Machine-learning estimates, not calculations

polar orthorhombic HfO2 (Pca21), complex of the Si-on-Hf substitution and the Li_Hf substitutional defect at nearest-neighbour separation by surrogate HSE06 (remark: shallow levels aren't counted) → (-3/-5) level measured from the valence band maximum 5.61 eV
rutile SnO2, manganese interstitial beside rhenium replacing a tin atom by ML-predicted HSE06 (remark: shallow levels aren't counted) → +4/+3 level, VBM-referenced 1.33 eV
c-In2O3, As on O's site next to Ge on In's site by estimated HSE06 (remark: shallow levels aren't counted) → (+4/+2) level measured from the valence band maximum 1.23 eV
4H-SiC, nearest-neighbor pair of Si on the C site and Ge at a C site by ML-predicted HSE06 (remark: shallow levels aren't counted) → thermodynamic charge transition level (+2/+1) from the valence band 0.65 eV
α-Al2O3, one Fe atom in place of a host Al atom next to Ti substituting for Al by ML-predicted HSE06 (remark: shallow levels aren't counted) → transition level above valence band (0/-1) 4.55 eV
monoclinic ZrO2, Ca at a Zr site paired with Mn on the Zr site by ML-estimated HSE06 (remark: shallow levels aren't counted) → ε(+1/0) − E_V 0.92 eV
bulk hexagonal BN, Mg on B's site next to Zn on B's site by ML-HSE06 (remark: shallow levels aren't counted) → transition level above valence band (0/-1) 2.11 eV
α-gallium nitride, Sn at the Ga position next to vanadium in an interstitial position by ML-predicted HSE06 (remark: shallow levels aren't counted) → transition level above valence band (+2/+1) 2.37 eV
wurtzite AlN, Li_Al-Si_N complex by ML-predicted HSE06 (remark: shallow levels aren't counted) → +3/+2 charge-state transition energy above the VBM 1.46 eV
β-Si3N4, bromine on the nitrogen site paired with a nitrogen vacancy by ML-predicted HSE06 (remark: shallow levels aren't counted) → -2/-3 level relative to the VBM 5.52 eV
wurtzite BeO, Ga at a Be site beside Cl on the O site by ML-estimated HSE06 (remark: shallow levels aren't counted) → energy of the -2/-4 transition above the valence band top 9.57 eV
diamond, interstitial Fe next to interstitial N by ML-estimated HSE06 (remark: shallow levels aren't counted) → 0/-1 ionization level above the VBM 5.22 eV
β-Ga2O3 (C2/m), Sn_Ga-Ni_i pair by estimated HSE06 (remark: shallow levels aren't counted) → transition level above valence band (+3/+2) 2.04 eV
2H-MoS2, Cu occupying one Mo site and the Se_S substitutional defect on neighbouring sites by ML-estimated HSE06 (remark: shallow levels aren't counted) → ε(-2/-3) above the valence band maximum 1.38 eV
ZB InP, arsenic at an indium site next to a Cl_P substitution by ML-estimated HSE06 (remark: shallow levels aren't counted) → energy of the +2/+1 transition above the valence band top 1.07 eV
diamond cubic Si (Fd-3m), Te on Si's site next to interstitial Mn by ML-predicted HSE06 (remark: shallow levels aren't counted) → transition level above valence band (+1/0) 1.13 eV
alpha-quartz SiO2, complex of the As-on-Si substitution and the N_i defect at nearest-neighbour separation by estimated HSE06 (remark: shallow levels aren't counted) → transition level above valence band (+2/+1) 0.72 eV
wurtzite ZnO, complex of Mg at a Zn site and a N_i interstitial by estimated HSE06 (remark: shallow levels aren't counted) → ε(+1/0) referenced to the valence band edge 1.04 eV
hafnon (HfSiO4), V_O defect paired with Ga substituting for Hf at nearest-neighbour distance by ML-HSE06 (remark: shallow levels aren't counted) → transition level for +2/+1 relative to the VBM 0.11 eV